Machine-learning estimates, not calculations

According to estimated r²SCAN, Mn migration by the vacancy mechanism in SiC (F-43m) (3C, on Si's site, paired with a vacancy of Si, charge -1) has a migration barrier of 4.34 eV.